Q: What does ML-r2SCAN+U on a learned potential's paths give for v_O migration in C10H12Cl2O4 (P21/c, #14) (ion charge: -2, path: the easiest)?
A: The Em is 1.0 eV.

Task: estimate the ML-r²SCAN result for La2PdRu (Amm2, #38) (remark: without LO-TO splitting).
Answer: highest-frequency Γ mode without LO–TO splitting 149 cm-1

Q: What does ML-r2SCAN+U give for CoNi2O4V (P2/m, #10)?
A: The bulk modulus K is 196 GPa.

Task: estimate the ML-RPBE result for a B3Zr7(001) slab (P21/m, #11).
Answer: RPBE-calculated chlorine adsorption energy ΔE_Cl* -2.8 eV

Task: estimate the ML-r²SCAN result for manganese(II) metavanadate (C2/c, #15).
Answer: static dielectric constant 9

Task: estimate the ML-r²SCAN result for PdSi3 (Pmma, #51).
Answer: formation energy -0.1 eV/atom

Task: estimate the ML-r²SCAN result for NaLiPO3F·H2O (P21/c, #14).
Answer: formation energy -2.2 eV/atom

Q: What does ML-r²SCAN give for In2RhSr3Zn4 (P4/mmm, #123)?
A: The resistivity ρ at 300 K is 38 micro-ohm cm.

Task: estimate the ML-HSE result for F4IORb (C2, #5).
Answer: high-frequency dielectric constant ε∞ 2.2

Q: What does ML-r2SCAN+rVV10 with HSE06 band edges give for the orthorhombic BaCeO3(010)/monoclinic AlGa3N4(010) [wurtzite (11-20)] heterointerface?
A: The ΔEv (BaCeO3 relative to AlGa3N4) is -1.0 eV.

Q: What does ML-r2SCAN+rVV10 give for amorphous Nb2O5–La2O3–TiO2 (26.5 mol% Nb2O5, 25 mol% La2O3, 48.5 mol% TiO2) (remark: a learned potential made the glass)?
A: The volumetric mass density is 5.1 g cm⁻³.

Task: estimate the ML-GGA-PBEsol result for FeMn2NSn (P4/mmm, #123).
Answer: resistivity ρ at 300 K 45 micro-ohm cm

Task: estimate the ML-r²SCAN result for ZrTa2Au5 (I4/mmm).
Answer: modulus of rigidity 56 GPa

Task: estimate the ML-r2SCAN with HSE06's shift result for amorphous Y55Si32B13 oxynitride with 40% N (remark: a learned potential made the glass; this method failed a lab check).
Answer: estimated Tauc optical gap 4.2 eV

Q: What does ML-r²SCAN give for B5Ba2NaO10 (P21/m, #11) (at 300 kelvin)?
A: The isotopically pure κph is 1.6 W/m·K.

Q: What does ML-r²SCAN give for the (10-13) surface of ZrTaB4 (P6/mmm)?
A: The specific surface energy is 2.7 J/m².

Q: What does ML-r²SCAN give for the (101) surface of La5Co2Pd (I4/mcm)?
A: The E_vac − EF is 2.6 eV.

Q: What does ML-r2SCAN+U give for the (010) surface of Co3Si4O10F2 (P-1) (from the bulk band edges)?
A: The ionization potential (IP) is 6.9 eV.

Q: What does ML-r²SCAN give for BaCaMg2Si2 (P-3m1, #164)?
A: The formation energy is -0.4 eV/atom.

Task: estimate the ML-r2SCAN+rVV10 result for the IrTe2/1L-PdSe2 contact.
Answer: unrelaxed work of separation W_sep 0.3 J/m²

Q: What does ML-r2SCAN+rVV10 give for Sr3Al2GeSe8 (P-4)?
A: The formation energy is -1.5 eV/atom.

Q: What does ML-r2SCAN with HSE06's shift give for amorphous Ti0.8Ga0.2O1.41N0.33 (remark: a learned potential made the glass; this method failed a lab check)?
A: The estimated Tauc optical gap is 3.4 eV.

Task: estimate the ML-r²SCAN result for Au16La8Li3Si4Te9 (P-4m2, #115).
Answer: formation energy -0.9 eV/atom

Task: estimate the ML model of the study of a defect (r2SCAN, against HSE06's band edges) result for a S dopant on a P site in indium monophosphide (F-43m, #216) (remark: further charges may be stable).
Answer: E_f(defect) at EF = (EV + EC)/2 for the most favorable chemical potentials -0.1 eV